Properties predicted by machine learning for known or invented materials

* Mg₂NiH₄ (space group Imm2, No. 44): ML-r2SCAN formation energy per atom -0.2 eV per atom